Calculated results with some random noise added

Crystal  Space group  System  Theory  Remark  Result
Si2N2O  Cmc21  B on Si's site next to B on Si's site  approximate HSE06  the host may rearrange around B_Si–B_Si(+1)  E_bind for Fermi level at the valence band maximum (positive means attraction) 1.52 eV
wurtzite ZnO  -  Li_Zn–Vac_O  approximate HSE06  Li_Zn probably holds its hole too weakly here  E_bind for Fermi level at the conduction band minimum (positive means attraction) 0.23 eV
alpha-GaN  -  Vac_Ga–F_i  approximate HSE06  v_Ga–F_i can rearrange into a lower defect; F_i can rearrange into a lower defect  E_bind for (Vac_Ga-F_i)⁺ from Vac_Ga⁰ + F_i⁺ (positive means attraction) 3.33 eV
zinc-blende ZnS  No. 216  Na_Zn–Na_Zn  approximate HSE06  -  E_bind for neutral defects (positive means attraction) 1.75 eV
zinc-blende SiGe  F-43m  As on Si's site next to P on Ge's site, an ordered alloy  approximate HSE06  As_Si–P_Ge can rearrange into a lower defect  E_bind for (As_Si-P_Ge)⁰ from As_Si⁺ + P_Ge⁺ + 2 e⁻ (positive means attraction) 0.78 eV
monoclinic ZrO2  P21/c  Ta on Zr's site next to Y on Zr's site  approximate HSE06  -  E_bind for (Ta_Zr-Y_Zr)⁰ from Ta_Zr⁺ + Y_Zr⁻ (positive means attraction) 0.43 eV
β-Ga2O3  -  Be_Ga–Fe_Ga  approximate HSE06  -  E_bind for (Be_Ga-Fe_Ga)⁺ from Be_Ga⁰ + Fe_Ga⁺ (positive means attraction) 0.56 eV
alpha-quartz GeO2  P3121  Hf on Ge's site next to a vacancy of Ge  approximate HSE06  the host may rearrange around Hf_Ge–v_Ge(+1); v_Ge can rearrange into a lower defect  E_bind for (Hf_Ge-Vac_Ge)⁺ from Hf_Ge⁺ + Vac_Ge⁰ (positive means attraction) 2.12 eV
zinc-blende GaAs  F-43m  Be on Ga's site next to interstitial H  approximate HSE06  -  E_bind for neutral defects (positive means attraction) 2.39 eV
alpha-Al2O3  -  Zn_Al–H_i  approximate HSE06  -  E_bind for (Zn_Al-H_i)⁺ from Zn_Al⁰ + H_i⁺ (positive means attraction) 0.43 eV
diamond-cubic Ge  Fd-3m  P on Ge's site next to a vacancy of Ge  approximate HSE06  -  E_bind for neutral defects (positive means attraction) 1.29 eV
zinc-blende CdTe  -  Cl_Te–Ga_Cd  approximate HSE06  -  E_bind for Fermi level at the valence band maximum (positive means attraction) -0.37 eV
4H-SiC  P63mc  P on Si's site next to Sc on Si's site  approximate HSE06  -  E_bind for (P_Si-Sc_Si)⁰ from P_Si⁺ + Sc_Si⁻ (positive means attraction) 0.71 eV
ordered Hf0.5Zr0.5O2  No. 7  Al_Hf–La_Hf, chemically ordered alloy  approximate HSE06  -  E_bind for Fermi level at the conduction band minimum (positive means attraction) -0.21 eV
wurtzite AlN  -  O_N–S_N  approximate HSE06  -  E_bind for Fermi level at the conduction band minimum (positive means attraction) 0.89 eV
diamond (C)  -  Al_C–P_C  approximate HSE06  -  E_bind for (Al_C-P_C)⁰ from Al_C⁻ + P_C⁺ (positive means attraction) -0.89 eV
monoclinic HfO2  No. 14  S_O–W_Hf  approximate HSE06  some electrons of S_O–W_Hf(-4) may be the host's own; some electrons of W_Hf(-3) may be the host's own; a level of S_O–W_Hf may be missing  E_bind for (S_O-W_Hf)⁴⁻ from S_O⁻ + W_Hf³⁻ (positive means attraction) 1.71 eV
diamond cubic Si  -  In_Si–Si_i  approximate HSE06  -  E_bind for (In_Si-Si_i)⁺ from In_Si⁻ + Si_i²⁺ (positive means attraction) 1.44 eV
tetragonal SrTiO3  No. 140  F_O–H_i  approximate HSE06  sensitive to the host's soft mode; the perfect host can distort, which the reference lacks  E_bind for (F_O-H_i)²⁺ from F_O⁺ + H_i⁺ (positive means attraction) 0.04 eV
α-quartz SiO2  -  Mg_Si–Mg_Si  approximate HSE06  Mg_Si–Mg_Si can rearrange into a lower defect  E_bind for Fermi level in the middle of the gap (positive means attraction) -0.18 eV
rutile SnO2  No. 136  In_Sn–N_O  approximate HSE06  In_Sn–N_O(+4) may not be converged; N_O(+4) may not be converged; the host may rearrange around N_O(+4)  E_bind for (In_Sn-N_O)⁴⁺ from In_Sn⁰ + N_O⁴⁺ (positive means attraction) 3.34 eV
CuAu-type In0.5Ga0.5As  -  S_As–Vac_Ga, chemically ordered alloy  approximate HSE06  v_Ga can rearrange into a lower defect  E_bind for (S_As-Vac_Ga)⁻ from S_As⁺ + Vac_Ga²⁻ (positive means attraction) 1.16 eV
2H-WSe2  -  Nb_W–O_Se  approximate HSE06  -  E_bind for (Nb_W-O_Se)⁻ from Nb_W⁻ + O_Se⁰ (positive means attraction) 0.36 eV
tungstenite (WS2)  No. 194  N_S–Ta_W  approximate HSE06  -  E_bind for (N_S-Ta_W)⁰ from N_S⁰ + Ta_W⁻ + h⁺ (positive means attraction) 0.09 eV